| Compound | Space group | Case | Functional | Result |
|---|---|---|---|---|
| NCrW₂O₈ | C2/c, no. 15 | at T = 300 K | ML-r2SCAN+U | median speed (heat carriers) 3.02 km/s |
| La₄Ir₈P₇ | P2₁/m, no. 11 | - | ML-r²SCAN | absorption of a small sphere in water (400 to 700 nm) 11.0 μm²/μm³ |